Estimated by a model fitted to DFT

When a beryllium–scandium defect pair (Be_{Si}–Sc_{Si}) in beta-Si₃N₄ is calculated with ML-predicted HSE06 (remark: shallow levels aren't counted), the trap level E_t − E_v (1+/0) is 0.27 eV.
When a carbon–sodium defect pair (C_{Ga}–Na_{Ga}) in wurtzite GaN (space group No. 186) is calculated with surrogate HSE06, the association energy (> 0 is attractive) for C_{Ga} (q = +2) + Na_{Ga} (q = 0) ⇌ (C_{Ga}–Na_{Ga}) (q = +2) is 1.6 eV.
When interstitial carbon (Cᵢ) diffusion in orthorhombic Si₂N₂O (q = +2) is calculated with ML-predicted r2SCAN, the migration barrier is 1.42 eV.
We ran ML-estimated HSE06 on a beryllium–chlorine defect pair (Be_{Al}–Clᵢ) in α-Al₂O₃ (space group No. 167) and found that its association energy (> 0 is attractive) for Be_{Al} (q = -1) + Clᵢ (q = +1) ⇌ (Be_{Al}–Clᵢ) (q = 0) is 1.55 eV.
When Mn on Ti's site next to interstitial Ni in anatase TiO2 (space group I41/amd) is calculated with estimated HSE06, the association energy (> 0 is attractive) for Mn_{Ti} (q = -1) + Niᵢ (q = +1) ⇌ (Mn_{Ti}–Niᵢ) (q = 0) is 0.38 eV.
We ran ML-predicted HSE06 on La on B's site next to Mg on B's site in cubic BAs (space group F-43m) (remark: shallow levels aren't counted) and found that its trap level E_t − E_v (0/1-) is 0.27 eV.
We ran ML-predicted HSE06 on a calcium–oxygen defect pair (Ca_{Si}–Oᵢ) in alpha-quartz SiO₂ (space group No. 154) and found that its association energy (> 0 is attractive) for Ca_{Si} (q = -2) + Oᵢ (q = -2) ⇌ (Ca_{Si}–Oᵢ) (q = -4) is -1.89 eV.
When a barium–hafnium defect pair (Ba_{Hf}–Hfᵢ) in monoclinic HfO₂ (space group No. 14) is calculated with ML-HSE06 (remark: shallow levels aren't counted), the trap level E_t − E_v (2-/3-) is 5.68 eV.
We ran surrogate HSE06 on a molybdenum–nitrogen defect pair (Mo_{Cu}–Nᵢ) in cuprite (Cu₂O) and found that its association energy (> 0 is attractive) for Mo_{Cu} (q = +1) + Nᵢ (q = -1) ⇌ (Mo_{Cu}–Nᵢ) (q = 0) is 1.33 eV.
We ran estimated HSE06 on In on Zr's site next to Zn on Zr's site in monoclinic ZrO2 (space group P21/c) and found that its association energy (> 0 is attractive) for In_{Zr} (q = 0) + Zn_{Zr} (q = 0) ⇌ (In_{Zr}–Zn_{Zr}) (q = 0) is 0.99 eV.
We ran ML-HSE06 on Ag on Mo's site next to Lu on Mo's site in 2H-MoS2 (space group P63/mmc) (remark: shallow levels aren't counted) and found that its trap depth E_c − E_t (0/1-) is 1.25 eV.
We ran ML-predicted HSE06 on a carbon–nickel defect pair (C_{O}–Niᵢ) in wurtzite ZnO (space group No. 186) and found that its association energy (> 0 is attractive) for Fermi level at the valence band maximum is -1.38 eV.